Estimated by a model fitted to DFT

{"formula": "Fm-3m Rb2PtCl6(111) on Fm-3m Li2S(111)", "xc": "ML-predicted r²SCAN+rVV10", "ideal work of separation (W_sep) [J m⁻²]": 0.45}
{"formula": "NbP(101)/ErSb(100) junction", "xc": "ML-predicted r²SCAN+rVV10", "ideal work of separation (W_sep) [J m⁻²]": 1.82}
{"formula": "Nb₂Se₃(10-1)/cubic CuI(110) junction", "xc": "ML-predicted r²SCAN+rVV10", "remark": "this method failed a lab check: work of separation", "ideal work of separation (W_sep) [J m⁻²]": 0.25}
{"formula": "P21/m HfS3(001) on P42/mnm SnO2(101)", "xc": "ML-predicted r²SCAN+rVV10", "ideal work of separation (W_sep) [J m⁻²]": 0.31}
{"formula": "Cmcm YSi(010) on F-43m CdS(110)", "xc": "ML-predicted r²SCAN+rVV10", "remark": "this method failed a lab check: work of separation", "ideal work of separation (W_sep) [J m⁻²]": 1.42}
{"formula": "MgAu(111)/MnIr(112) junction", "xc": "ML-predicted r²SCAN+rVV10", "ideal work of separation (W_sep) [J m⁻²]": 3.04}
{"formula": "ScRh₃(100)/ZnAl₂Te₄(100) junction", "xc": "ML-predicted r²SCAN+rVV10", "remark": "this method failed a lab check: work of separation", "ideal work of separation (W_sep) [J m⁻²]": 2.46}
{"formula": "CoGe(110)/Au(110) junction", "xc": "ML-predicted r²SCAN+rVV10", "ideal work of separation (W_sep) [J m⁻²]": 2.51}
{"formula": "MgB₉N(0001)/La₄Ti₃O₁₂(0001) junction", "xc": "ML-predicted r²SCAN+rVV10", "ideal work of separation (W_sep) [J m⁻²]": 1.2}
{"formula": "Fm-3m InTe(111) on P63/mmc Pt2Si3(0001)", "xc": "ML-predicted r²SCAN+rVV10", "ideal work of separation (W_sep) [J m⁻²]": 1.46}
{"formula": "Bi₂O₂Se(112)/Ag₂BaSnS₄(010) junction", "xc": "ML-predicted r²SCAN+rVV10", "ideal work of separation (W_sep) [J m⁻²]": 0.4}
{"formula": "Be(0001)/MnP-type NiGe(011) interface", "xc": "ML-predicted r²SCAN+rVV10", "remark": "this method has passed no lab check, and failed one on pairs that react", "separation work [J m⁻²]": 2.03}